Summary
MnSn4Co
ML-estimated Debye temperature: 290 K
Summary
Sb1.9As2.1
ML-estimated thermal conductivity: 18 W/(m K)
Summary
Pb0.96V0.04Se
ML-estimated band gap: 0.25 eV
Summary
H8N4OZr5
ML-estimated volume per atom: 9.2 Å³